Surrogate-model predictions

surrogate r²SCAN+rVV10 run on Ni(110) grown on AlGaAs₂(112) [zincblende (110)] (remark: this method failed a lab check: work of separation) finished: work of separation per unit area = 2.56 J/m2
surrogate r²SCAN+rVV10 run on V₃Ge(110) grown on CaZrO₃(001) (remark: this method failed a lab check: work of separation) finished: work of separation per unit area = 2.27 J/m2
surrogate r²SCAN+rVV10 run on CoSn₂(101) grown on NbC(100) finished: work of separation per unit area = 1.41 J/m2
surrogate r²SCAN+rVV10 run on Pm-3m FeRh(111) on P3121 IrGe4(0001) finished: work of separation per unit area = 3.34 J/m2
surrogate r²SCAN+rVV10 run on Mg(101̄0) grown on Cr₃C₂(001) finished: work of separation per unit area = 2.76 J/m2
surrogate r²SCAN+rVV10 run on TiAl(110) grown on orthorhombic SrZrO₃(101) (remark: this method failed a lab check: work of separation) finished: work of separation per unit area = 2.02 J/m2
surrogate r²SCAN+rVV10 run on P6/mmm LaGa2(10-12) on P63/mmc V2AlC(10-10) finished: work of separation per unit area = 1.65 J/m2
surrogate r²SCAN+rVV10 run on Co₂FeAl(110) grown on Pd₃Sn(110) finished: work of separation per unit area = 3.75 J/m2
surrogate r²SCAN+rVV10 run on hexagonal C(0001) grown on TaSi₂(101̄0) finished: work of separation per unit area = 0.9 J/m2
surrogate r²SCAN+rVV10 run on NbSe₂(0001) grown on Be(0001) finished: work of separation per unit area = 0.66 J/m2
surrogate r²SCAN+rVV10 run on PdAs₂(111) grown on TlSbTe₂(0001) (remark: this method failed a lab check: work of separation) finished: work of separation per unit area = 0.82 J/m2
surrogate r²SCAN+rVV10 run on Co₂FeAl(110) grown on Y₂BiO₂(101) finished: work of separation per unit area = 1.6 J/m2
surrogate r²SCAN+rVV10 run on Nd₂O₃(0001) grown on MgGeAs₂(110) finished: work of separation per unit area = 1.04 J/m2
surrogate r²SCAN+rVV10 run on P-4m2 Si3Ge(112) [diamond structure (110)] on P63/mmc LiO(11-20) finished: work of separation per unit area = 3.42 J/m2
surrogate r²SCAN+rVV10 run on ZrS(001) grown on BaO(100) (remark: this method failed a lab check: work of separation) finished: work of separation per unit area = 0.53 J/m2
surrogate r²SCAN+rVV10 run on ErMg(110) grown on Ti₃Ge(110) finished: work of separation per unit area = 2.51 J/m2
surrogate r²SCAN+rVV10 run on Ta₂Ni(110) grown on FeP₂(001) (remark: this method failed a lab check: work of separation) finished: work of separation per unit area = 5 J/m2
surrogate r²SCAN+rVV10 run on FePd(101) grown on Hf(101̄0) finished: work of separation per unit area = 4.03 J/m2
surrogate r²SCAN+rVV10 run on WP₂(021) grown on NbP(101) finished: work of separation per unit area = 2.33 J/m2
surrogate r²SCAN+rVV10 run on P63/mmc Dy(10-10) on I4/mcm Ir3Si(101) finished: work of separation per unit area = 4.45 J/m2
surrogate r²SCAN+rVV10 run on AuZn(100) grown on PdSb₂(110) finished: work of separation per unit area = 1.88 J/m2
surrogate r²SCAN+rVV10 run on FeSn(101̄0) grown on TaRu(101) finished: work of separation per unit area = 3.13 J/m2
surrogate r²SCAN+rVV10 run on Im-3m Nb(110) on I4/mmm TiAl3(112) finished: work of separation per unit area = 3.72 J/m2
surrogate r²SCAN+rVV10 run on CuGaO₂(011̄2) grown on InP(110) finished: work of separation per unit area = 0.64 J/m2
surrogate r²SCAN+rVV10 run on I41/amd WB(001) on P43212 ZnP2(001) (remark: this method failed a lab check: work of separation) finished: work of separation per unit area = 1.79 J/m2
surrogate r²SCAN+rVV10 run on Sr₃SnO(110) grown on Mo₂GaC(0001) finished: work of separation per unit area = 1.64 J/m2
surrogate r²SCAN+rVV10 run on interface between Cu(001) and molybdenum disilicide-structured WSi₂(001) (remark: this method has passed no lab check, and failed one on pairs that react) finished: interface separation energy = 3.38 J/m2
surrogate r²SCAN+rVV10 run on interface between Sb(0001) and anti-CdI2-structured Nb₂C(011̄2) (remark: this method has passed no lab check, and failed one on pairs that react) finished: interface separation energy = 2.16 J/m2
surrogate r²SCAN+rVV10 run on Sr₃P₄(110) grown on VFeSb(100) finished: work of separation per unit area = 1.81 J/m2
surrogate r²SCAN+rVV10 run on Pm-3m UO3(100) on I41/a BaMoO4(001) finished: work of separation per unit area = 1.05 J/m2
surrogate r²SCAN+rVV10 run on interface between Ag(111) and fluorite-structured CoSi₂(110) (remark: this method has passed no lab check, and failed one on pairs that react) finished: interface separation energy = 2.3 J/m2
surrogate r²SCAN+rVV10 run on interface between Ce(111) and ZrO₂(111) (baddeleyite type) (remark: this method failed a lab check: a work of adhesion's change between two substrates) finished: interface separation energy = 1.78 J/m2